Compound & Space group & System & Method & Remark & (0/-) charge transition level above the VBM [eV] \\
\hline
Al$_{2}$Ag$_{2}$Se$_{3}$S & C2, no. 5 & Ag vacancy (VAg) & ML-DD-RSH-CAM & further charges may be stable & 0.24 \\